Calculated results with some random noise added

α-alumina, N on the O site complexed with Y on the Al site / approximate hybrid DFT (HSE06) / complex binding energy (positive means attraction) for N_O^-1 + Y_Al^0 → (N_O-Y_Al)^-1: -0.15 eV
4H-silicon carbide, Si monovacancy complexed with a H interstitial defect / approximate hybrid DFT (HSE06) (remark: v_Si–H_i can rearrange into a lower defect; v_Si(-4) may not be converged; v_Si can rearrange into a lower defect) / complex binding energy (positive means attraction) for E_F at the CBM: 3.06 eV